A fitted model's guesses for possibly hypothetical materials

ML-r2SCAN+rVV10 run on single-layer PtS2 supported on TaC(100) finished: ideal work of separation (unrelaxed) = 1.3 J/m²
ML-r2SCAN+rVV10 run on single-layer MoSi2N4 supported on Pd(111) finished: ideal work of separation (unrelaxed) = 0.6 J/m²
ML-r2SCAN+rVV10 run on single-layer MoSSe (Se side down) supported on Au(110) finished: ideal work of separation (unrelaxed) = 0.8 J/m²
ML-r2SCAN+rVV10 run on single-layer PtTe2 supported on ZrTe2 finished: ideal work of separation (unrelaxed) = 0.3 J/m²